Within ML-r2SCAN with HSE06's shift, melt-quenched amorphous niobium zirconium aluminum oxide (Zr/(Nb+Zr+Al) = 0.36, Al/(Nb+Zr+Al) = 0.22) (remark: a learned potential made the glass; this method failed a lab check) is found to have a predicted Tauc optical gap of 4.36 eV.
melt-quenched amorphous HfZrON (28.9 at.% Hf, 5.1 at.% Zr, 62 at.% O and 4 at.% N) was studied in ML-r2SCAN with HSE06's shift (remark: a learned potential made the glass; this method failed a lab check), where its predicted Tauc optical gap equals 4.48 eV.
melt-quenched amorphous Se-Ga-Sb (25 at.% Ga and 8 at.% Sb, balance Se) was studied in ML-r2SCAN with HSE06's shift (remark: a learned potential made the glass; this method failed a lab check), where its predicted Tauc optical gap equals 1.43 eV.
Within ML-r2SCAN with HSE06's shift, melt-quenched amorphous Sb-Nb-Mg-S (34 at.% Nb, 12 at.% Mg and 8 at.% S, balance Sb) (remark: a learned potential made the glass; this method failed a lab check) is found to have a predicted Tauc optical gap of 1.64 eV.
Within ML-r2SCAN with HSE06's shift, amorphous Al36B32La24Fe8 oxide (remark: a learned potential made the glass; this method failed a lab check) is found to have a predicted Tauc optical gap of 5.03 eV.
Within ML-r2SCAN with HSE06's shift, melt-quenched amorphous hafnium yttrium aluminum oxide (Y/(Hf+Y+Al) = 0.36, Al/(Hf+Y+Al) = 0.19) (remark: a learned potential made the glass; this method failed a lab check) is found to have a predicted Tauc optical gap of 5.59 eV.
Within ML-r2SCAN with HSE06's shift, melt-quenched amorphous Se-S-Ge (39 at.% S and 13 at.% Ge, balance Se) (remark: a learned potential made the glass; this method failed a lab check) is found to have a predicted Tauc optical gap of 1.89 eV.
Within ML-r2SCAN with HSE06's shift, melt-quenched amorphous HfAlON (29.7 at.% Hf, 7.9 at.% Al, 45 at.% O and 17.5 at.% N) (remark: a learned potential made the glass; this method failed a lab check) is found to have a predicted Tauc optical gap of 3.83 eV.